Surrogate-model predictions

crystal	symmetry	system	functional	remark	result
crystalline InGaZnO4, with Ga and Zn ordered in rows	-	nearest-neighbour configuration of Hf at a site normally held by In and Fe on the Ga sublattice	ML-estimated HSE06	-	complex binding energy, Fe_Ga(-1) + Hf_In(+1) → Fe_Ga–Hf_In(0) 0.48 eV
Ge-I	-	As replacing a Ge atom next to Mg substituting for Ge	surrogate HSE06	-	binding energy when E_F lies at the conduction band's bottom 1.02 eV
rutile SnO2	-	Nb on Sn's site next to W on Sn's site	ML-predicted HSE06	shallow levels aren't counted	ε(+2/+1) above the valence band maximum 2.31 eV
SiC	P63mc	interstitial Mn atom with charge +3, 4H	surrogate r2SCAN	-	energy barrier for diffusion (excluding formation) 2.9 eV
2H-WS2	P63/mmc	As replacing a W atom next to Y substituting for W	ML-HSE06	-	reaction energy gain for As_W(-1) + Y_W(-1) → As_W–Y_W(-2) -0.07 eV
hexagonal La2O3	-	one C atom in place of a host O atom as a nearest neighbour of Fe substituting for La	ML-predicted HSE06	shallow levels aren't counted	depth of the +5/+3 level below the CBM 2.89 eV
m-zirconium dioxide	-	complex formed by vanadium at an interstitial site and a Nb-on-Zr substitution	ML-predicted HSE	-	binding energy of the complex for (Nb_Zr-vanadium_i)^{0} formed from Nb_Zr^{0} + vanadium_i^{0} (energy released on pairing) 0.59 eV
alpha-Al$_2$O$_3$	R$\bar{3}$c	Mg dopant on an Al site complexed with vanadium in an interstitial position	ML-estimated HSE	shallow levels aren't counted	trap depth E$_c$ − E$_t$ (1-/2-) 0.28 eV
Hf0.5Zr0.5O2 in hafnia's polar orthorhombic form, with Hf and Zr in alternate (001) planes	-	Lu-on-Hf substitution and Mg occupying one Zr site on neighbouring sites	ML-HSE06	-	binding energy of the -3 complex -0.26 eV
GaN	P63mc	vacancy-mediated Zn diffusion, wurtzite, on Ga's site, paired with a vacancy of Ga, charge -3	estimated r2SCAN	-	migration enthalpy 2.13 eV
rutile GeO2	-	Sb on Ge's site next to interstitial Cl	estimated HSE06	-	complex binding energy with E_F at mid-gap -0.41 eV
diamond	-	interstitial C beside Cl replacing a C atom	surrogate HSE06	-	charge-neutral pair binding energy 6.18 eV